Estimated by a model fitted to DFT

We ran ML-HSE06 on Bi on Si's site next to interstitial C in 4H-SiC [P63mc] and found that its complex binding energy (Bi_Si[+1] + C_i[+1] -> (Bi_Si–C_i)[+2], > 0 is attractive) is -0.49 eV.